Calculated results with some random noise added

## beta-Ga2O3 [C2/m], germanium–aluminum complex (GeGa–AlGa)
approximate HSE06 results
pair binding energy (energy released on pairing) for (Al_Ga-Ge_Ga)^+ from Al_Ga^0 + Ge_Ga^+: -0.01 eV

## monoclinic HfO2, tantalum–nitrogen complex (TaHf–NO)
approximate HSE06 results
pair binding energy (energy released on pairing) for (N_O-Ta_Hf)^2- from N_O^- + Ta_Hf^-: -0.18 eV

## h-BN, oxygen–nitrogen complex (ON–NB)
approximate HSE06 results
pair binding energy (energy released on pairing) for Fermi level in the middle of the gap: 1.62 eV

## molybdenite (MoS2) [P6_3/mmc], tungsten–oxygen complex (WMo–OS)
approximate HSE06 results
pair binding energy (energy released on pairing) for neutral pair from neutral constituents: 0.04 eV

## C54 TiSi2 [Fddd], diffusion of the W_Ti-v_Ti complex
approximate r2SCAN results
remark: In r2SCAN the search met a form with two or more host atoms on other elements' sites, 1.3 eV under the path's top
energy barrier for three-dimensional migration: 5 eV

## ordered crystalline InGaZnO4 [P2/m], interstitial tantalum (Ta_i) diffusion, q=+5
approximate r2SCAN results
remark: The r2SCAN search in the smaller supercell gave a path whose top lies 0.4 eV above this path's highest saddle in that same cell; In r2SCAN a form with the displaced host atom further from the guest, or the host further rearranged, lies up to 1.2 eV below the lowest compact form
migration energy (Em) parallel to [0 1 0]: 1.74 eV

## zircon-type ZrSiO4 [I4_1/amd], interstitial carbon (C_i) diffusion, q=+4
approximate r2SCAN results
migration energy (Em) parallel to [0 0 1]: 1.97 eV

## cubic diamond (C), tin–nitrogen complex (SnC–NC)
approximate HSE06 results
transition level ε(+/0) measured from the VBM: 3.52 eV